Estimated by a model fitted to DFT

cubic SrPd2(100) on top of cubic Al(111) | ML-predicted r2SCAN+rVV10 | ideal work of separation: 2.8 J m-2
Pd(111)–TaC(110) (rock salt structure) interface | ML-predicted r2SCAN+rVV10 (remark: this method has passed no lab check, and failed one on pairs that react) | ideal work of separation: 4.5 J m-2
I41/amd Mo2N(100) on Im-3m W(110) | ML-predicted r2SCAN+rVV10 | ideal work of separation: 4.5 J m-2
cubic CuI(110) on top of rhombohedral RbLuO2(0001) | ML-predicted r2SCAN+rVV10 | ideal work of separation: 0.4 J m-2
orthorhombic MoGe2(001) on top of hexagonal Ru(0001) | ML-predicted r2SCAN+rVV10 | ideal work of separation: 4.2 J m-2
Fd-3m PrMg2(110) on P-4m2 InGaSb2(100) [zincblende (110)] | ML-predicted r2SCAN+rVV10 (remark: this method failed a lab check: work of separation) | ideal work of separation: 1.9 J m-2
tetragonal LaCuOS(102) on top of trigonal Ge3N4(10-10) | ML-predicted r2SCAN+rVV10 | ideal work of separation: 1.5 J m-2
cubic Fe(111) on top of orthorhombic W2C(010) | ML-predicted r2SCAN+rVV10 | ideal work of separation: 5.3 J m-2